Estimates, from a fitted model

Columns: ML-estimated θ_D [K]; ML-estimated bulk modulus [gigapascals]; ML-estimated thermal conductivity [W m⁻¹ K⁻¹]; ML-estimated highest zone-center phonon frequency [meV]
Nb0.24B2Mo0.76, 730 277 46.6 110
YGe$_{6}$S$_{6}$, 300 45.2 1.06 43
Ti5GeSb2, 330 117 5.4 43
Cs$_{0.09}$Li$_{0.21}$TaS$_{2}$, 230 63 1.92 56
CeNi$_{2}$N$_{9}$, 350 45.1 4.72 230
Pd(GeIr)2, 240 200 8.6 36
As2Pt3, 220 178 18.1 31
AgO$_{2}$, 310 79 13.6 90
BiRhTe, 260 111 4.10 24
S$_{4}$RhSr$_{2}$, 270 60 1.44 47
TmCeMgS$_{4}$, 290 69 1.50 46
Ti$_{2}$AlO$_{0.8}$N$_{0.2}$ [P6$_{3}$/mmc], 580 157 9.7 70
FeMo, 430 246 17.5 34
YAl$_{4}$Si$_{2}$Ir, 440 113 18.5 52
AgOsSb, 230 127 12.3 27
FeIr$_{3}$, 370 290 34.7 25